Output of a DFT surrogate for possibly hypothetical materials (not first-principles results)

TiTaSe (0 0 1) (space group P4/nmm, No. 129) by ML-r2SCAN+rVV10 → surface energy 0.25 J/m2
amorphous Ga2O3/WO3-doped SnO2 (11.1 mol% Ga2O3 and 11.1 mol% WO3) by ML-r2SCAN+rVV10 (remark: a learned potential made the glass) → density 6.41 g/cm³
Ge7Sn channel with an amorphous Dy2O3 dielectric by ML-r2SCAN with hybrid band edges (remark: a learned potential made the glass; this method failed a lab check; 4f levels left out) → electron barrier 2.78 eV
RuGa on InGaAs2(001) by ML-r2SCAN with HSE06 band edges (remark: this method failed a lab check) → electron barrier 0.01 eV